Machine-learning estimates, not calculations

P4/nmm HfSiS(001) on I4/mcm Ni2B(101) by surrogate r2SCAN+rVV10 => interfacial work of separation 1.4 J/m2
P42/mnm TiO2(110) on Pnma BiF3(101) by surrogate r2SCAN+rVV10 => interfacial work of separation 0.8 J/m2
FeB-type TiB(101)/body-centered cubic Nb(110) interface by surrogate r2SCAN+rVV10 => interfacial work of separation 5.3 J/m2
orthorhombic V6Si5(010)/tetragonal Sr4As2O(001) interface by surrogate r2SCAN+rVV10 (remark: this method failed a lab check: work of separation) => interfacial work of separation 1.1 J/m2
I4/mcm Ir3Si(110) on Pnma BiF3(101) by surrogate r2SCAN+rVV10 (remark: this method failed a lab check: work of separation) => interfacial work of separation 1.2 J/m2
Tl(0001) on NiSi2(110) (fluorite structure) by surrogate r2SCAN+rVV10 (remark: this method has passed no lab check, and failed one on pairs that react) => interfacial work of separation 1.2 J/m2
cubic AuZn(100)/trigonal SiO2(01-11) interface by surrogate r2SCAN+rVV10 (remark: this method failed a lab check: work of separation) => interfacial work of separation 1.8 J/m2
P42/mnm MoO2(001) on Fd-3m YNi2(110) by surrogate r2SCAN+rVV10 => interfacial work of separation 2.9 J/m2
P6/mmm MgB2(10-11) on Fm-3m RbH(100) by surrogate r2SCAN+rVV10 (remark: this method failed a lab check: work of separation) => interfacial work of separation 0.5 J/m2
P-3m1 Ba5Nb4O15(0001) on Fm-3m K2SiF6(111) by surrogate r2SCAN+rVV10 => interfacial work of separation 0.8 J/m2
R32 Ni3S2(21-31) on Pm-3m MgAu(111) by surrogate r2SCAN+rVV10 => interfacial work of separation 1.4 J/m2
corundum-type Ga2O3(0001) with a Zn(0001) overlayer by surrogate r2SCAN+rVV10 (remark: this method failed a lab check: a work of adhesion's change between two substrates) => interfacial work of separation 1.1 J/m2